Learned estimates of DFT results for possibly hypothetical materials (not simulated directly):

Crystal	Symmetry	System	Functional	Energy to exchange two nearby atoms [eV]
MnCo$_3$B$_5$	Cmcm	(Mn_B + B_Mn) defect complex, charge: 0	ML-r2SCAN	3.10
Ca$_2$OCl$_2$	R-3m	(Ca_Cl + Cl_Ca) defect complex, charge: 0	ML-r2SCAN	6.77
Ti$_2$NiAl	F-43m	(Ni_Ti + Ti_Ni) defect complex, charge: 0	ML-r2SCAN	0.70
GdRe$_4$Ti$_2$	Pnnm	(Re_Ti + Ti_Re) defect complex, charge: 0	ML-r2SCAN	1.53
VNi$_3$Ga$_2$	P4/mmm	interchange of one V atom and one Ni atom, charge: 0	ML-r2SCAN	0.74
NbMo$_2$Te$_6$	C2/m	(Mo_Te + Te_Mo) defect complex, charge: 0	ML-r2SCAN	4.59
V2Si2SnO11	C2	Si and Sn on each other's sites, charge: 0	ML-r2SCAN	1.84
Y2Nb3Ga9Ge10	C2/m	Y and Ge on each other's sites, charge: 0	ML-r2SCAN	2.67